Estimates for ideal, clean interfaces

Ti₆Ge₅(110) [Ibam] on an Ag(111) [Fm-3m] substrate; surrogate r²SCAN+rVV10; work of separation 2.33 J/m²
CuZn(110)/TiSi₂(111) (C49 type) interface; surrogate r²SCAN+rVV10 (remark: this method has passed no lab check, and failed one on pairs that react); work of separation 2.31 J/m²
Mo₃B₂(201) [P4/mbm] on a V₃Sn(110) [Pm-3n] substrate; surrogate r²SCAN+rVV10; work of separation 5.45 J/m²
LiTl(110) [Pm-3m] on an AlAsO₄(10-12) [P3₁21] substrate; surrogate r²SCAN+rVV10 (remark: this method failed a lab check: work of separation); work of separation 2.62 J/m²
Cmcm HfGe2(001) on Pm-3m Sc3InN(110); surrogate r²SCAN+rVV10; work of separation 2.09 J/m²
LaSb(100) [Fm-3m] on a LaSn₃(110) [Pm-3m] substrate; surrogate r²SCAN+rVV10; work of separation 0.99 J/m²
P63/mmc Ti3Al(20-21) on Fd-3m Fe3O4(111); surrogate r²SCAN+rVV10; work of separation 3.5 J/m²
Zr₃AlN(021) [Cmcm] on a ZnCl₂(010) [Pna2₁] substrate; surrogate r²SCAN+rVV10 (remark: this method failed a lab check: work of separation); work of separation 1.97 J/m²
Au(111) [Fm-3m] on a PrOI(001) [P4/nmm] substrate; surrogate r²SCAN+rVV10 (remark: this method failed a lab check: work of separation); work of separation 0.37 J/m²
CuAu(101)/rock salt-structured TiC(001) interface; surrogate r²SCAN+rVV10 (remark: this method has passed no lab check, and failed one on pairs that react); work of separation 1.98 J/m²
Sr₂NBr(10-14) [R-3m] on a SiGe(110) [F-43m] substrate; surrogate r²SCAN+rVV10; work of separation 1 J/m²
LaRh(010) [Cmcm] on a Mo₃B₂(110) [P4/mbm] substrate; surrogate r²SCAN+rVV10; work of separation 3.11 J/m²